Task: estimate the ML-r2SCAN result for the amorphous SiO2/HfO2 interface modified by a layer of actinium oxide (remark: a learned potential made the glass; this method failed a lab check; the HfO2 is largely crystalline).
Answer: shift in threshold voltage -0.599 V